Please note that all values here are machine-learned estimates of the indicated method's results, not actual calculations or measurements. Some random noise has been added.

The ML-r2SCAN value of the interface segregation energy (lowest-energy interface site minus semiconductor bulk site) for Be substituting for Si at the interface of NbSi$_2$ on SiGe(110) (remark: an idealized interface) is -1.42 eV.
For a system consisting of a single Sc interstitial sitting between the PtZn film and the Si(001) surface (remark: an idealized interface), the ML-r2SCAN segregation energy (negative when the best interface site is more stable than a site inside the semiconductor) is about -2.44 eV.
ML-r2SCAN puts the energy of segregation (dopant at the optimal interface site minus dopant in the semiconductor) for the Al_i defect where ReSi meets Si(111) (remark: an idealized interface) at -2.7 eV.
The interfacial segregation energy (energy at the preferred interface site, taking the semiconductor interior as zero) that ML-r2SCAN assigns to the F interstitial at the interface of amorphous SiO$_2$ on Ge(001) (remark: an idealized interface; a learned potential made the glass) is -1.96 eV.
ML-r2SCAN puts the segregation energy for an interstitial H atom in the interfacial region of Y$_5$Ge$_3$/Si(111) (remark: an idealized interface) at -1.51 eV.
The ML-r2SCAN number for the segregation energy of the In_Si substitutional defect located at the Si(110)/Al (fcc) boundary (remark: an idealized interface) is -1.09 eV.
For the Ga/Si(111) heterointerface hosting one Sc atom in an interstitial position (remark: an idealized interface), the interfacial segregation energy (energy at the preferred interface site, taking the semiconductor interior as zero) expected from ML-r2SCAN is about -2.8 eV.
Within ML-r2SCAN, the bulk-to-interface segregation energy for interstitial Cu sitting between the HfGe (FeB type) film and the Si(110) surface (remark: an idealized interface) comes to -1.08 eV.
For Sn substituting for Ge at the boundary between Ge(001) and a film of Zr$_2$Si (relaxed from COD 2310931) (remark: an idealized interface), the minimum segregation energy (interface minus semiconductor interior, at the most favourable site) at the ML-r2SCAN level of theory is -0.69 eV.
System: Sc$_3$Si$_5$ on Ge(001) with one Pd atom in an interstitial position at the interface (remark: an idealized interface); functional: ML-r2SCAN; segregation energy (final minus initial energy as the dopant leaves the semiconductor interior for the best interface site): about -1.9 eV.
Based on ML-r2SCAN, the bulk-to-interface segregation energy for the Nb (bcc)/Si(110) heterointerface hosting one Zn atom in an interstitial position (remark: an idealized interface) is estimated at -2.1 eV.
Question: For a single Ti interstitial placed at the Pt$_2$Si-on-SiGe(110) interface (remark: an idealized interface), what is the interfacial segregation energy in ML-r2SCAN? Answer: -2.3 eV.
[ML-r2SCAN] The interfacial segregation energy for Al at an interstitial site at the junction of La$_3$Sn$_7$ and Ge(001) (remark: an idealized interface) is about -2.58 eV.
